Estimates for ideal, clean interfaces

Within ML-r2SCAN+rVV10, Fm-3m ScS(100) on Cmcm TiSi2(021) is found to have an ideal work of separation (W<sub>sep</sub>) of 1.42 J/m².